# Neural-network predictions for possibly hypothetical materials

Calculations on PbPdK4F8 in P21 with ML-r2SCAN with spin–orbit coupling yield a k-linear spin-splitting coefficient of the valence band of 0.076 eV Å.
With ML-r2SCAN with spin–orbit coupling, we obtain for C16H11F3Ag2O3 in P-1 a k-linear spin-splitting coefficient of the valence band of 0.000 eV Å.
Calculations on SrTe2 in P21/c with ML-r2SCAN with spin–orbit coupling yield a k-linear spin-splitting coefficient of the valence band of 0.000 eV Å.
Calculations on barium hydride iodide in P4/nmm with ML-r2SCAN with spin–orbit coupling yield a k-linear spin-splitting coefficient of the valence band of 0.000 eV Å.
Calculations on Pb3In2HfNa2Ba3S12 in C2/m with ML-r2SCAN with spin–orbit coupling yield a k-linear spin-splitting coefficient of the valence band of 0.000 eV Å.
With ML-r2SCAN with spin–orbit coupling, we obtain for P4Se2O3 in C2/c a k-linear spin-splitting coefficient of the valence band of 0.000 eV Å.
With ML-r2SCAN with spin–orbit coupling, we obtain for C11H16BrClNOSi in P-1 a k-linear spin-splitting coefficient of the valence band of 0.000 eV Å.
With ML-r2SCAN with spin–orbit coupling, we obtain for manganese tellurite in Pnma a k-linear spin-splitting coefficient of the valence band of 0.000 eV Å.
With ML-r2SCAN with spin–orbit coupling, we obtain for Si11H11AgI2O3S in P-1 a k-linear spin-splitting coefficient of the valence band of 0.000 eV Å.
With ML-r2SCAN with spin–orbit coupling, we obtain for SnNi4ZnSr2Te8 in P21 a k-linear spin-splitting coefficient of the valence band of 0.275 eV Å.
Calculations on C10H6ClTaO2 in P-1 with ML-r2SCAN with spin–orbit coupling yield a k-linear spin-splitting coefficient of the valence band of 0.000 eV Å.
With ML-r2SCAN with spin–orbit coupling, we obtain for Mg3Mn(BF4)8 in P2/m a k-linear spin-splitting coefficient of the valence band of 0.000 eV Å.
With ML-r2SCAN with spin–orbit coupling, we obtain for TlSrVSe4 in Pmmm a k-linear spin-splitting coefficient of the valence band of 0.000 eV Å.
With ML-r2SCAN with spin–orbit coupling, we obtain for Ge12H10Li2S4O10 in P21/m a k-linear spin-splitting coefficient of the valence band of 0.000 eV Å.
Calculations on K2MnSe2Mo in C2/m with ML-r2SCAN with spin–orbit coupling yield a k-linear spin-splitting coefficient of the valence band of 0.000 eV Å.
Calculations on BiYSe3 in P21/c with ML-r2SCAN with spin–orbit coupling yield a k-linear spin-splitting coefficient of the valence band of 0.000 eV Å.
Calculations on Sr2Mg14CdSb9As2 in Cmc21 with ML-r2SCAN with spin–orbit coupling yield a k-linear spin-splitting coefficient of the valence band of 0.174 eV Å.
With ML-r2SCAN with spin–orbit coupling, we obtain for V2ZrSrO8 in P-3m1 a k-linear spin-splitting coefficient of the valence band of 0.000 eV Å.
With ML-r2SCAN with spin–orbit coupling, we obtain for C16H12BrPO2 in P-1 a k-linear spin-splitting coefficient of the valence band of 0.000 eV Å.
Calculations on MgN2I2 in C2/m with ML-r2SCAN with spin–orbit coupling yield a k-linear spin-splitting coefficient of the valence band of 0.000 eV Å.
Calculations on YSrCsCl6 in P312 with ML-r2SCAN with spin–orbit coupling yield a k-linear spin-splitting coefficient of the valence band of 0.086 eV Å.
With ML-r2SCAN with spin–orbit coupling, we obtain for C26H20Y2F8N8Pd in P-1 a k-linear spin-splitting coefficient of the valence band of 0.000 eV Å.
Calculations on potassium dihydrogen phosphate in P21/m with ML-r2SCAN with spin–orbit coupling yield a k-linear spin-splitting coefficient of the valence band of 0.000 eV Å.
Calculations on Rh(SeO3)F in P-1 with ML-r2SCAN with spin–orbit coupling yield a k-linear spin-splitting coefficient of the valence band of 0.000 eV Å.
With ML-r2SCAN with spin–orbit coupling, we obtain for Lu3GaN4 in P1 a k-linear spin-splitting coefficient of the valence band of 0.130 eV Å.
With ML-r2SCAN with spin–orbit coupling, we obtain for TlCs4Cl5 in I4/m a k-linear spin-splitting coefficient of the valence band of 0.000 eV Å.
Calculations on PdBi2Rb2Br6 in C2/m with ML-r2SCAN with spin–orbit coupling yield a k-linear spin-splitting coefficient of the valence band of 0.000 eV Å.
With ML-r2SCAN with spin–orbit coupling, we obtain for Ca2LaRbTe4 in P2/m a k-linear spin-splitting coefficient of the valence band of 0.000 eV Å.
Calculations on Ag2ThRb2Se4 in C2/m with ML-r2SCAN with spin–orbit coupling yield a k-linear spin-splitting coefficient of the valence band of 0.000 eV Å.
Calculations on Pd2Al2LiNaO8 in I-42m with ML-r2SCAN with spin–orbit coupling yield a k-linear spin-splitting coefficient of the valence band of 0.048 eV Å.
With ML-r2SCAN with spin–orbit coupling, we obtain for magnesium pyroarsenate in C2/c a k-linear spin-splitting coefficient of the valence band of 0.000 eV Å.
With ML-r2SCAN with spin–orbit coupling, we obtain for Cs2Ag2CdAs2 in C2/m a k-linear spin-splitting coefficient of the valence band of 0.000 eV Å.